Surrogate-model predictions

Q: What does surrogate HSE06 hybrid DFT give for a bismuth–lithium defect pair (Bi_Si–Li_C) in 4H-SiC (remark: shallow levels aren't counted)?
A: The transition level ε(+/0) measured down from the CBM is 2.23 eV.

Task: estimate the ML-predicted HSE06 hybrid DFT result for a lutetium–manganese defect pair (Lu_Hf–Mn_Hf) in ferroelectric orthorhombic HfO2.
Answer: binding energy Eb (positive means attraction) for Lu_Hf^- + Mn_Hf^2+ → (Lu_Hf-Mn_Hf)^+ 0.47 eV